# Properties predicted by machine learning for possibly hypothetical materials

[ML-r2SCAN] hafnium lead carbide MAX phase, (11-22) surface plane: vacuum work function = 3.73 eV
[ML-r2SCAN+rVV10] Li4CoFeS4 [I-4], (110) surface plane: VBM depth below vacuum = 4.23 eV